Estimates, from a fitted model

For each compound: ML-estimated fundamental gap [eV]; ML-estimated formation enthalpy [eV/atom]; ML-estimated thermal conductivity κ [W/(m K)]; ML-estimated melting temperature T_m [kelvin]
Ba8Zr2Se13: 1.58 -2.1 0.54 1700
AsAuS4: 1.67 -0.06 3.21 670
La1.1Bi0.9S3: 1.03 -1.5 0.69 1500
Cr2MnN2O9: 2.64 -1.3 2.56 1000
Co2Ti4O9F2: 2.25 -2.9 2.59 1700
W0.33Pd0.67Se2: 0.96 -0.35 4.42 1000
Ta0.99Sb0.01O2: 0.30 -2.9 4.35 2200
Ga1.5In0.5S3: 3.01 -0.9 1.45 1300
Rb2SeF6: 4.92 -2.3 0.83 720
Te2SbSe2I3: 1.22 -0.14 0.57 580
Cl6K4Pb: 4.34 -1.9 0.69 830
praseodymium trihydride: 2.20 -0.60 4.58 1400
Ag3Y4HO8: 3.34 -2.6 2.60 1600
VMnBiN5: 1.27 -0.07 4.26 1100
Al2BeTe4: 2.47 -0.58 4.78 1300
GaRb6As3: 0.74 -0.55 0.66 930
Tl2Sn(SiSe3)2: 1.77 -0.49 0.486 850
Ni3Fe2Se6O18: 2.71 -1.1 2.61 990
Bi3GaSO9: 3.23 -1.5 1.27 1200
AlNaS2: 4.34 -1.5 3.18 1300
GaAl4Sb4P: 1.46 -0.33 7.9 1200
PtSi3P3: 1.54 -0.51 11.5 1500
CsSrB3O6: 5.79 -2.8 1.95 1200
LiAs0.2P0.8H2O4: 6.67 -1.9 1.39 720